Compound & Symmetry & Functional & Estimated volumetric deformation potential of the energy gap [eV] \\
\hline
BH$_{7}$CuN$_{9}$ & P4/mmm & ML-r²SCAN+rVV10 & 1.14 \\